Machine-learning estimates, not calculations

Task: estimate the surrogate HSE06 result for F on O's site next to interstitial Ni in bixbyite Sc2O3.
Answer: binding energy (positive if they attract) (F_O(-1) + Ni_i(-1) → F_O–Ni_i(-2)) 0.9 eV